| Compound | Symmetry | Method | ΔH_f [eV atom⁻¹] |
|---|---|---|---|
| Pt3Zn2Ga | P6/mmm, #191 | ML-r2SCAN | -0.57 |
| Fr2ThSe3 | C2/m | ML-r2SCAN+rVV10 | -1.81 |
| In4Au4N3 | P-6m2, #187 | ML-r2SCAN | 0.01 |
| Rb2AgTaSe4 | Fddd, #70 | ML-HSEsol | -1.06 |
| Sc3ZrRh | C2/m, #12 | ML-r2SCAN | -0.39 |
| SrAl2Si2O8 | C2/c, #15 | ML-r2SCAN | -3.26 |
| FeMg2Zn8 | C2/m | ML-r2SCAN | 0.01 |
| RhNb9Te20 | P-1, #2 | ML-r2SCAN+rVV10 | -0.52 |